ML-r2SCAN meta-GGA gives HfGaBeN3 [Cc] an ε(0) of 13.0.